# Estimates from a network trained on simulations for known or invented materials (not first-principles results)

La2CaCoFe2F14 (space group #15); ML-r2SCAN+U shifted to the HSE06 gap; photon energy at which the direct absorption coefficient reaches 1 μm⁻¹: 4.98 eV
RbScTe2 (space group #166); ML-r2SCAN+rVV10 and r2SCAN; hole polaron effective mass: 0.54 m₀
ZrIn2Te2S3 (space group #9); ML-HSE06; estimated Eg (direct): 1.62 eV
InGa12Al6 (space group #166); ML-r2SCAN; C44: 13.2 GPa
Os4RhPt4 (space group #139); ML-r2SCAN; ρλ product along the best axis: 6.65 ×10⁻¹⁶ Ω m²
CsRbThCl6 (space group P-31c); ML-r2SCAN+rVV10 shifted to the HSE06 gap; photon energy at which the direct absorption coefficient reaches 1 μm⁻¹: 6.76 eV
Ni4AlCrTi9O25 (space group #4); ML-r2SCAN+U; net magnetization: 0.042 Bohr magnetons per atom
Sc3Fe2Co3Pd6 (space group P321); ML-r2SCAN; C33: 220 GPa